Machine-learning estimates, not calculations

We ran estimated HSE06 on the F_O-V_O pair, q = +3 in rutile TiO2 and found that its migration barrier is 0.99 eV.

When the Ge_Zr substitutional defect paired with substitutional Re on the Zr site at nearest-neighbour distance in monoclinic ZrO2 is calculated with surrogate HSE06, the binding energy of the pair in charge state +2 is 0.35 eV.

When Ge on Si's site next to Te on O's site in Si2N2O (space group Cmc21) is calculated with ML-estimated HSE06, the energy lowering upon pairing, Ge_Si(0) + Te_O(+1) → Ge_Si–Te_O(+1) is 0.56 eV.

We ran estimated HSE06 on the Zn-on-Si substitution adjacent to one As atom in place of a host Si atom in α-quartz SiO2 and found that its binding energy associated with As_Si(+1) + Zn_Si(-2) → As_Si–Zn_Si(-1) is 2.43 eV.